Estimates, from a fitted model

compound | ML-estimated direct band-gap energy [eV]
La2Te2W2S2O11 = 3.29
Al0.6In1.4Se3 (R-3c) = 2.18
Tl2In2TeO3 = 1.61
IrSr2S4 = 1.17
C2H6Pt (P212121, no. 19) = 4.18
W2Pr2Ca3N8 = 2.72
La1.22Bi0.78S3 = 1.71
Ge0.93Sn0.07 = 0.61
GeS0.25Se0.75 = 1.30
In2AlN3 = 2.54
La1.4Bi0.6S3 = 1.79
SnIn10Te10Se6 = 1.48
TlGaO2 = 3.42
Al0.8In0.2Sb0.827As0.173 = 1.60
Cu2ZnAsS4 = 2.05
Cs2Ge3 = 0.91